Properties predicted by machine learning for known or invented materials.

Q: What does ML-r2SCAN+U and HSE06 give for NiCoVO5 (C2/c)?
A: The birefringence Δn is 0.261.

Q: What does ML-HSEsol, of the electrons alone, at long wavelengths give for ordered Mg0.25Cd0.75Se (Amm2)?
A: The birefringence Δn is 0.006.

Q: What does ML-r2SCAN give for pyrochlore Y2Mo2O7?
A: The birefringence Δn is 0.000.

Task: estimate the ML-r2SCAN, of the electrons alone, at long wavelengths result for the radium hafnium zirconium oxide Ra2HfZrO6 (Pm).
Answer: birefringence Δn 0.007

Task: estimate the ML-r2SCAN result for the strontium palladium fluoride SrPdF6 (R-3).
Answer: birefringence Δn 0.032

Q: What does ML-HSE06 give for the erbium cobalt oxide Er2Co2O7 (Pmn2_1)?
A: The birefringence Δn is 0.129.

Q: What does ML-HSE06 give for the palladium selenide PdSe2 (C2)?
A: The birefringence Δn is 1.071.

Q: What does ML-HSE06 give for CdSrCa2Sb2O (I4mm)?
A: The birefringence Δn is 0.156.

Task: estimate the ML-r2SCANh, of the electrons alone, at long wavelengths result for the barium calcium manganese telluride Ba3Ca3MnTe7 (Cc).
Answer: birefringence Δn 0.023

Task: estimate the ML-HSE06, on the structure from r2SCAN, of the electrons alone, at long wavelengths result for Sr2Mn15In3Te3O42 (P-4).
Answer: birefringence Δn 0.185

Task: estimate the ML-r2SCAN+U and HSE06 result for Ba5Sb3O12F (P6_3/m).
Answer: birefringence Δn 0.013

Q: What does ML-HSE06 give for Sr2InAsO6 (I4/m)?
A: The birefringence Δn is 0.008.

Task: estimate the ML-HSE06 result for triclinic SmBO3.
Answer: birefringence Δn 0.106

Task: estimate the ML-r2SCAN, of the electrons alone, at long wavelengths result for ordered Ga0.875Al0.125As (F-43m).
Answer: birefringence Δn 0.003

Q: What does ML-r2SCAN and r2SCAN+rVV10 give for the strontium radium arsenide Sr2RaAs2 (Ibam)?
A: The birefringence Δn is 0.165.

Q: What does ML-HSE06 give for K3B6O10Cl (R3m)?
A: The birefringence Δn is 0.046.